Estimated by a model fitted to DFT

Crystal, Theory, Remark, Work of separation [J/m²]
Pm-3m ZrIr3(111) on P63/mmc Al5C3N(0001), ML-r²SCAN+rVV10, this method failed a lab check: work of separation, 2.39
F-43m SiGe (110) on top of R-3 ZnSnF6 (01-12), ML-r²SCAN+rVV10, -, 0.7
Fd-3m LaMg2(110) on I-42d AgAlTe2(110), ML-r²SCAN+rVV10, this method failed a lab check: work of separation, 1.68
I4_1/amd ScVO4 (100) on top of Fm-3m SnTe (110), ML-r²SCAN+rVV10, -, 0.53